Estimated by a model fitted to DFT

compound	method	remark	work of separation [J/m²]
Pmmn Cu3Al(001) on P6/mmm ZrB2(0001)	surrogate r2SCAN+rVV10	-	3.92
Ta2B(001) deposited on LiH(100)	surrogate r2SCAN+rVV10	this method failed a lab check: work of separation	1.55
TiTc(111) deposited on Co2MnSi(110)	surrogate r2SCAN+rVV10	-	4.17
Ni(111) deposited on In2Si2O7(110)	surrogate r2SCAN+rVV10	this method failed a lab check: work of separation	1.53
ZnF2(101) deposited on YCrO3(001)	surrogate r2SCAN+rVV10	-	1.47
TmTl(111) deposited on MgF2(101)	surrogate r2SCAN+rVV10	this method failed a lab check: work of separation	1.11
Fm-3m LaSe(100) on P63/mmc Pt2B(0001)	surrogate r2SCAN+rVV10	-	2.69
Sr2GeSe4(010) deposited on CuGaTe2(110)	surrogate r2SCAN+rVV10	-	0.65
NdCd(110) deposited on monoclinic MoO2(10-1)	surrogate r2SCAN+rVV10	-	2.53
BaMoO3(110) deposited on Ba3V2O8(01-12)	surrogate r2SCAN+rVV10	this method failed a lab check: work of separation	1.27
YB4(001) deposited on Mo3Ga(110)	surrogate r2SCAN+rVV10	-	4.73
Cr2AlC(0001) deposited on Pt2B(0001)	surrogate r2SCAN+rVV10	-	5.28
Ir(100) deposited on InTe(100)	surrogate r2SCAN+rVV10	-	2.68
FeRh(110) deposited on MoSe2(0001)	surrogate r2SCAN+rVV10	this method failed a lab check: work of separation	1.03
NbSi2(0001) deposited on Pd(110)	surrogate r2SCAN+rVV10	-	4.26
PtAl(100) deposited on SrO(100)	surrogate r2SCAN+rVV10	this method failed a lab check: work of separation	1.04
Nb(110) deposited on Mo3Ga(110)	surrogate r2SCAN+rVV10	-	4.81
V5Si3(100) deposited on orthorhombic perovskite BaTiO3(100)	surrogate r2SCAN+rVV10	this method failed a lab check: work of separation	3.15
TiSi(001) deposited on Ho(10-11)	surrogate r2SCAN+rVV10	-	2.94
GaAs(100) deposited on RbTmO2(0001)	surrogate r2SCAN+rVV10	-	0.4
TaS2(0001) deposited on Co2FeSi(110)	surrogate r2SCAN+rVV10	-	1.66
Rh(110) deposited on Bi2O2Se(101)	surrogate r2SCAN+rVV10	this method failed a lab check: work of separation	1.83
Cu3Al(021) deposited on Mg2NF(100)	surrogate r2SCAN+rVV10	this method failed a lab check: work of separation	1.51
Pm-3m Ti3AlC(100) on P4/mmm NbIr(101)	surrogate r2SCAN+rVV10	-	4.04